Approximate values from a learned model for materials that may not exist (not calculations)

We ran ML-r2SCAN on Hf3Ir5 (space group P4/mmm) and found that its maximum plasma energy ħω_p is 4.89 eV.